Q: What does ML-HSE06 give for the v_{O} defect in SnHf3O8 (No. 1) (remark: further charges may be stable)?
A: The (+/0) thermodynamic transition level above the valence band edge is 2.84 eV.

Task: estimate the ML-r²SCAN+rVV10 result for HgCaSrP2 (No. 36) (remark: without LO-TO splitting).
Answer: highest-frequency Γ mode without LO–TO splitting 296 cm^-1

Q: What does ML-r2SCAN give for amorphous Si82Al18 oxynitride with 29% N (remark: a learned potential made the glass)?
A: The energy of formation is -2.30 eV atom⁻¹.

Task: estimate the ML-r²SCAN+rVV10 result for Al11Mg2Te2As5Se9 (No. 107).
Answer: electron effective mass 0.37 m_e

Task: estimate the ML-r2SCAN result for Au2BaAs2 (No. 42).
Answer: bulk modulus 61 GPa

Q: What does ML-r²SCAN with HSE06 band edges give for MoB on AlN(0001) (remark: this method failed a lab check)?
A: The n-type Schottky barrier height is 2.79 eV.

Q: What does ML-r2SCAN give for CaNd2Dy2O7 (Cc)?
A: The bulk modulus is 136 GPa.

Task: estimate the ML-r2SCAN result for Pt18Mo2Ni9Fe3Cr4 (No. 12).
Answer: plasma frequency 2.72 eV

Task: estimate the ML-r²SCAN+rVV10 result for 1L-InSe supported on TiN(110).
Answer: ideal work of separation (unrelaxed) 2.42 J m⁻²

Task: estimate the ML-r²SCAN+rVV10 result for the (221) surface of CsRbHf4Zr4N10 (Pmma).
Answer: work function 2.18 eV

Q: What does ML-r2SCAN give for (Tb,Ce)O_x-inserted amorphous SiO2/HfO2 (inserted cations: 75% Tb, 25% Ce) (remark: a learned potential made the glass; this method failed a lab check; the HfO2 is largely crystalline)?
A: The shift in threshold voltage is -0.453 V.

Q: What does ML-r²SCAN+rVV10 give for Pnnm CaBr2(100) on P21/c TaON(100) (remark: this method failed a lab check)?
A: The work of separation (WoS) is 0.73 J m⁻².